Machine-learning estimates (not simulated directly).

We ran ML-r2SCAN+rVV10 with HSE06 band edges on 1L-ZrSe₂ on a Sb(011̄2) electrode (remark: this method failed a lab check) and found that its electron barrier is 0.23 eV. When monolayer WS2 on Ni(100) is calculated with ML-r2SCAN+rVV10 with HSE06 band edges (remark: this method failed a lab check), the electron barrier is 0.86 eV. We ran ML-r2SCAN+rVV10 with HSE06 band edges on monolayer PtS2 on ZrSiSe (remark: this method failed a lab check) and found that its electron barrier is 0.79 eV. When 1L-PbI₂ on a Pd(100) electrode is calculated with ML-r2SCAN+rVV10 with HSE06 band edges (remark: this method failed a lab check), the electron barrier is 1.00 eV. When 1L-ZrSe₂ on a ZrSiTe electrode is calculated with ML-r2SCAN+rVV10 with HSE06 band edges (remark: this method failed a lab check), the electron barrier is 0.28 eV. When 1L-GeS on a TiSe₂ electrode is calculated with ML-r2SCAN+rVV10 with HSE06 band edges (remark: this method failed a lab check), the electron barrier is 2.06 eV. When 1L-WSSe (Se side down) on an In(101) electrode is calculated with ML-r2SCAN+rVV10 with HSE06 band edges (remark: this method failed a lab check), the electron barrier is 0.70 eV. When 1L-SnS on an As(0001) electrode is calculated with ML-r2SCAN+rVV10 with HSE06 band edges (remark: this method failed a lab check), the electron barrier is 1.24 eV. We ran ML-r2SCAN+rVV10 with HSE06 band edges on 1L-HfS₂ on a Re(0001) electrode (remark: this method failed a lab check) and found that its electron barrier is 0.32 eV. We ran ML-r2SCAN+rVV10 with HSE06 band edges on monolayer α-In2Se3 (octahedral In down) on Pd(111) (remark: this method failed a lab check) and found that its electron barrier is -0.20 eV. We ran ML-r2SCAN+rVV10 with HSE06 band edges on 1L-HfSe₂ on a TiN(110) electrode (remark: this method failed a lab check) and found that its electron barrier is 0.14 eV. We ran ML-r2SCAN+rVV10 with HSE06 band edges on 1L-MoS₂ on a PdTe₂ electrode (remark: this method failed a lab check) and found that its electron barrier is 0.65 eV. When monolayer MoTe2 on Pt3Sn(111) is calculated with ML-r2SCAN+rVV10 with HSE06 band edges (remark: this method failed a lab check), the electron barrier is 0.67 eV. We ran ML-r2SCAN+rVV10 with HSE06 band edges on 1L-GeS on a ZrSiSe electrode (remark: this method failed a lab check) and found that its electron barrier is 1.69 eV. When monolayer PdSe2 on Au(111) is calculated with ML-r2SCAN+rVV10 with HSE06 band edges (remark: this method failed a lab check), the electron barrier is 0.87 eV. When 1L-ZrNCl on a Cd(0001) electrode is calculated with ML-r2SCAN+rVV10 with HSE06 band edges (remark: this method failed a lab check), the electron barrier is 0.12 eV. When 1L-HfSe₂ on a TiTe₂ electrode is calculated with ML-r2SCAN+rVV10 with HSE06 band edges (remark: this method failed a lab check), the electron barrier is 0.31 eV. When 1L-α-In₂Se₃ (tetrahedral In down) on a Ca₂N electrode is calculated with ML-r2SCAN+rVV10 with HSE06 band edges (remark: this method failed a lab check), the electron barrier is 0.28 eV. We ran ML-r2SCAN+rVV10 with HSE06 band edges on 1L-MoSe₂ on a Rh(111) electrode (remark: this method failed a lab check) and found that its electron barrier is 0.92 eV. We ran ML-r2SCAN+rVV10 with HSE06 band edges on monolayer BiOBr on Bi(01-12) (remark: this method failed a lab check) and found that its electron barrier is -0.34 eV. When 1L-phosphorene on an Ir(100) electrode is calculated with ML-r2SCAN+rVV10 with HSE06 band edges (remark: this method failed a lab check), the electron barrier is 0.28 eV. We ran ML-r2SCAN+rVV10 with HSE06 band edges on 1L-PdSe₂ on a Ta₂Se electrode (remark: this method failed a lab check) and found that its electron barrier is 0.60 eV. When 1L-Bi₂Se₃ on a TaN(110) electrode is calculated with ML-r2SCAN+rVV10 with HSE06 band edges (remark: this method failed a lab check), the electron barrier is -0.52 eV. We ran ML-r2SCAN+rVV10 with HSE06 band edges on 1L-Bi₂Se₃ on an As(0001) electrode (remark: this method failed a lab check) and found that its electron barrier is -0.67 eV.